Estimates, from a fitted model

For each compound: ML-estimated melting point T_m [K]; ML-estimated Debye temperature θ_D [K]; ML-estimated room-temperature thermal conductivity [W m⁻¹ K⁻¹]
Cs2SeBr6 (cesium hexabromoselenate(IV)) [Fm-3m] is 903 125 0.500
Al13Pd3 is 1087 433 40.8
Gd3Bi2S2 is 1657 182 4.73
Mg5I2 is 981 231 14.4
Rb17Si4 is 575 101 0.66
Tb2GaNi2 is 1298 269 17.4
CeGa4 is 1189 285 16.9
Cs3BaAl5Ge3Te16 is 998 145 0.58
Ge22Mo is 905 340 8.3
Hf5O3 is 2715 371 11.5
CsPtCl3 is 724 123 0.84
CsMgF3 (caesium magnesium fluoride) is 1124 324 2.28
LaCu is 972 170 20.1
CdFeGe2Te2S4 is 1057 211 1.06
Ba2LaInS5 is 1575 247 0.88
K3HoCl6 is 1010 197 1.23
Ho26B9Rh8 is 1389 230 2.37
MgRu2 is 1718 345 19.0
GdAg3I6 is 767 109 0.330
Na2Se5 is 575 175 0.91
ZrMnGe is 1916 412 5.9
Al10Hf11 is 2052 341 21.9
KBr0.44Cl0.56 is 981 199 3.36
Cl3KZn is 582 200 0.89